These calculated values have been blurred a little, so none is exact

{"formula": "wurtzite GaN", "sg": "P63mc", "case": "O on N's site next to S on N's site", "xc": "approximate HSE06", "association energy (energy cost of separating the pair) for p-type limit, EF = Ev [eV]": -0.25}
{"formula": "wurtzite AlN", "sg": "P63mc", "case": "(Ca(Al) + Mg(Al)) complex", "xc": "approximate HSE06", "double acceptor level (−1/−2) above Ev [eV]": 2.13}
{"formula": "HfZrO4", "sg": "Pc", "case": "interstitial Ag (Ag(i)) diffusion, ordered ferroelectric, doubly positive, unpaired electrons: 1", "xc": "approximate r2SCAN", "migration energy (Em) parallel to [1 0 0] [eV]": 1.33}
{"formula": "diamond cubic Si", "sg": "Fd-3m", "case": "Sn on Si's site next to interstitial C", "xc": "approximate HSE06", "acceptor level (0/−1) above Ev [eV]": 1.58}
{"formula": "4H-SiC", "sg": "P63mc", "case": "(Al(Si) + H(i)) complex", "xc": "approximate HSE06", "transition level (0/−2) above Ev [eV]": 2.27}
{"formula": "alpha-Al2O3", "case": "(Ca(Al) + Va(Al)) complex", "xc": "approximate HSE06", "remark": "Ca_Al–v_Al(-4) may not be converged; Ca_Al–v_Al can rearrange into a lower defect; v_Al can rearrange into a lower defect", "association energy (energy cost of separating the pair) for EF = Ev + Eg/2 [eV]": -0.81}
{"formula": "beta-Ga2O3", "case": "(Be(Ga) + Zn(Ga)) complex", "xc": "approximate HSE06", "association energy (energy cost of separating the pair) for Be(Ga)^-1 + Zn(Ga)^-1 -> (Be(Ga)-Zn(Ga))^-2 [eV]": -0.38}
{"formula": "baddeleyite (ZrO2)", "case": "(Nb(Zr) + F(i)) complex", "xc": "approximate HSE06", "remark": "Nb_Zr–F_i can rearrange into a lower defect", "acceptor level (0/−1) above Ev [eV]": 4.1}
{"formula": "m-HfO2", "case": "(C(O) + In(Hf)) complex", "xc": "approximate HSE06", "association energy (energy cost of separating the pair) for neutral defects [eV]": 3.32}
{"formula": "cubic GaAs", "case": "(Cu(Ga) + Mg(Ga)) complex", "xc": "approximate HSE06", "association energy (energy cost of separating the pair) for Cu(Ga)^-2 + Mg(Ga)^-1 -> (Cu(Ga)-Mg(Ga))^-3 [eV]": -0.78}